Estimated by a model fitted to DFT

Crystal	Space group	System	Theory	Remark	Result
3C-SiC	F-43m	Ni on Si's site next to interstitial H	surrogate HSE06	-	binding energy of the complex for Fermi level in the middle of the gap (isolated defects minus complex) 1.66 eV
monoclinic HfO₂	P2₁/c	native O interstitial neighboring a substitutional Al impurity at the Hf site	estimated HSE06	-	binding energy of the complex for (Al_{Hf}-Oᵢ)³⁻ from Al_{Hf}⁻ + Oᵢ²⁻ (isolated defects minus complex) 0.03 eV
HfZrO₄	Pc	substitutional Ga impurity at the O site neighboring a substitutional As impurity at the O site, alloy with ordered site occupancy	ML-estimated HSE06	shallow levels aren't counted	charge-state transition level (4-/3-) under the CBM 0.54 eV
β-Ga2O3	C2/m	Sr on Ga's site next to a vacancy of O	ML-HSE06	shallow levels aren't counted	charge-state transition level (-/+) referenced to the VBM 3.37 eV